Machine-learning estimates for real and hypothetical materials:

We ran ML-r²SCAN+rVV10 on a film of Hf5Si3 (10-10) on InN (11-20) and found that its shortest nearest-neighbour distance across the interface is 2.01 Å.
When P-3m1 SiTe2(0001) on Im-3m W(110), fit 3 is calculated with ML-r²SCAN+rVV10, the shortest nearest-neighbour distance across the interface is 2.63 Å.
We ran ML-r²SCAN+rVV10 on R-3m CuRhO2(01-12) on Fm-3m CeO2(110) and found that its shortest nearest-neighbour distance across the interface is 1.98 Å.
When a film of Ir2P (100) on CuAlTe2 (001) is calculated with ML-r²SCAN+rVV10, the shortest nearest-neighbour distance across the interface is 2.47 Å.
We ran ML-r²SCAN+rVV10 on Immm LiC(101) on Pm-3n W(100) and found that its shortest nearest-neighbour distance across the interface is 2.06 Å.
We ran ML-r²SCAN+rVV10 on a film of NaBr (100) on CuGaSe2 (110) and found that its shortest nearest-neighbour distance across the interface is 2.66 Å.
When a film of Pd4Se (100) on WO3 (001) is calculated with ML-r²SCAN+rVV10, the shortest nearest-neighbour distance across the interface is 2.13 Å.
We ran ML-r²SCAN+rVV10 on a film of W2C (111) on YCuS2 (100) and found that its shortest nearest-neighbour distance across the interface is 2.26 Å.
When a film of GdGaO3 (001) on CuAl2 (101) is calculated with ML-r²SCAN+rVV10, the shortest nearest-neighbour distance across the interface is 1.79 Å.
When a film of ThSe2 (001) on FeGa3 (101) is calculated with ML-r²SCAN+rVV10, the shortest nearest-neighbour distance across the interface is 2.37 Å.
When a film of HfC (100) on ZnO (11-20) is calculated with ML-r²SCAN+rVV10, the shortest nearest-neighbour distance across the interface is 2.04 Å.
When Im-3m K(110) on P42/nmc ZrO2(001) is calculated with ML-r²SCAN+rVV10, the shortest nearest-neighbour distance across the interface is 2.68 Å.
When a film of Ag2BaSnS4 (001) on MoSe2 (0001) is calculated with ML-r²SCAN+rVV10, the shortest nearest-neighbour distance across the interface is 3.34 Å.
When a film of SrNiF6 (11-20) on ZnAl2S4 (110) is calculated with ML-r²SCAN+rVV10, the shortest nearest-neighbour distance across the interface is 1.75 Å.
When a film of OsAl2 (110) on K2PtCl4 (001) is calculated with ML-r²SCAN+rVV10, the shortest nearest-neighbour distance across the interface is 3.18 Å.
When R-3m RbYS2(0001) on F-43m InP(111)B is calculated with ML-r²SCAN+rVV10, the shortest nearest-neighbour distance across the interface is 2.62 Å.